# Approximate values from a learned model for real and hypothetical materials

[ML-r2SCAN] Li₂Si₄ZnAl (space group P3̄m1): elastic constant (C11) = 162 GPa
[ML-r2SCAN] Pt₂AuAl (space group P4/mmm): elastic constant (C11) = 305 GPa
[ML-r2SCAN] La3InGa (space group Cmcm): elastic constant (C11) = 70 GPa
[ML-r2SCAN] CaAu₃Al (space group P4/nmm): elastic constant (C11) = 108 GPa
[ML-r2SCAN+rVV10] AgBr (space group Cmcm): elastic constant (C11) = 59 GPa
[ML-r2SCAN] Al₃O₂F₅ (space group Pnma): elastic constant (C11) = 259 GPa
[ML-r2SCAN] ZnTi4N3 (space group P63/mmc): elastic constant (C11) = 400 GPa
[ML-r2SCAN] Nb4Zn4Ga4Pt2Rh5Au (space group P-4m2): elastic constant (C11) = 288 GPa
[ML-r2SCAN] Y₃Cd₃PdCuAg (space group P6̄): elastic constant (C11) = 112 GPa
[ML-r2SCAN+rVV10] AgCrSe₄ (space group P2/m): elastic constant (C11) = 81 GPa
[ML-r2SCAN] Sc₂ZnGaN (space group P4/mmm): elastic constant (C11) = 233 GPa
[ML-r2SCAN] YMgTiAg (space group P4mm): elastic constant (C11) = 99 GPa
[ML-r2SCAN] La₂PdRh (space group P4/mmm): elastic constant (C11) = 108 GPa
[ML-r2SCAN] IrTlSe (space group Pca2₁): elastic constant (C11) = 128 GPa
[ML-r2SCAN] YMn₃Ir₂ (space group Cmmm): elastic constant (C11) = 225 GPa
[ML-r2SCAN] ZrCrB₂ (space group Amm2): elastic constant (C11) = 429 GPa
[ML-r2SCAN] Nb4SnC2Se (space group P-6m2): elastic constant (C11) = 278 GPa
[ML-r2SCAN] HfZnSi₉P₆Ir₅ (space group P1̄): elastic constant (C11) = 306 GPa
[ML-r2SCAN] TiW₂Re (space group F4̄3m): elastic constant (C11) = 476 GPa
[ML-r2SCAN+rVV10] Ag₆H₁₆Cl₂GeP₂ (space group C2/c): elastic constant (C11) = 44 GPa
[ML-r2SCAN] MnCuGe (space group P4/nmm): elastic constant (C11) = 152 GPa
[ML-r2SCAN+rVV10 and r2SCAN] BeNiS₂ (space group P3m1): elastic constant (C11) = 171 GPa
[ML-r2SCAN] CaAg2NiF6 (space group P21/c): elastic constant (C11) = 114 GPa
[ML-r2SCAN] Zr₄SiNi (space group P4/mmm): elastic constant (C11) = 185 GPa